- SnSe(100) [Pnma] with a rhombohedral Ba2NF(0001) overlayer: ML-r²SCAN+rVV10 (remark: this method failed a lab check) work of separation 0.5 J/m²
- GdSi2 on AlGaN2(000-1): ML-r²SCAN with HSE06 band edges (remark: this method failed a lab check; 4f levels left out) electron barrier 1.8 eV
- Mg3FeTa2N6 in C2/m, no. 12: ML-r2SCAN plasma frequency 1.3 eV
- TiMoAl2 in Pmmm, no. 47: ML-r2SCAN formation energy -0.3 eV per atom